material=Br3Hf2N2Ti3, property=ML-estimated Poisson's ratio, value=0.24